# A fitted model's guesses for real and hypothetical materials (not first-principles results)

Calculations on the Hf(0001)–PdSe2 monolayer interface with ML-r2SCAN+rVV10 yield an unrelaxed W_sep of 5.46 J m⁻².

With an ML model of the study of adsorption in HSE06 (starting from r2SCAN's structures), we obtain for a (20-21)-oriented surface of LaIrSn (#189) a S adsorption energy (HSE06) of -2.34 eV.

With ML-r2SCAN+rVV10, we obtain for the Ga2Se3 bilayer (remark: this method failed a lab check) a W_sep of 0.261 J m⁻².

Calculations on a-Al-Sc-Te-Ta-O (cation ratio Al:Sc:Te:Ta = 38:24:21:17) with an ML model of a learned potential yield a density ρ of 4.64 g/cm³.